Output of a DFT surrogate for real and hypothetical materials:

When a nitrogen interstitial ($\mathrm{N_{i}}$) in monoclinic ordered In$_{0.75}$Al$_{0.25}$N [No. 6] is calculated with ML-r²SCAN with HSE06 band edges (remark: further charges may be stable), the transition level above valence band (+1/0) is 1.41 eV. We ran ML-r2SCAN on a neutral N vacancy in InN [Fm-3m] (N-rich) and found that its formation energy is 0.37 eV.